arsenic in platinum at 600 K by ML-r²SCAN → Gibbs free energy of grain boundary segregation -0.7 eV
hafnium in copper at 400 K by ML-r²SCAN → Gibbs free energy of grain boundary segregation -0.9 eV
lithium in ruthenium at 800 K by ML-r²SCAN → Gibbs free energy of grain boundary segregation -0.5 eV
Zn in Au at 600 K by ML-r²SCAN → Gibbs free energy of grain boundary segregation -0.2 eV
phosphorus in copper at 750 K by ML-r²SCAN → Gibbs free energy of grain boundary segregation -0.8 eV
molybdenum in palladium at 800 K by ML-r²SCAN → Gibbs free energy of grain boundary segregation -0.2 eV
antimony in tungsten at 600 K by ML-r²SCAN → Gibbs free energy of grain boundary segregation -1.8 eV
yttrium in palladium at 400 K by ML-r²SCAN → Gibbs free energy of grain boundary segregation -0.5 eV
S in Cu at 650 K by ML-r²SCAN → Gibbs free energy of grain boundary segregation -1.0 eV
Co in hcp Co at 600 K by ML-r²SCAN → Gibbs free energy of grain boundary segregation -0.1 eV
Pd in Al at 900 K by ML-r²SCAN → Gibbs free energy of grain boundary segregation -0.4 eV
thallium in aluminum at 700 K by ML-r²SCAN → Gibbs free energy of grain boundary segregation -0.7 eV